formula  symmetry  theory  spin polarisation at the Fermi level [%]
Ni12Zn3Ti  P4/mmm, #123  ML-r²SCAN  -63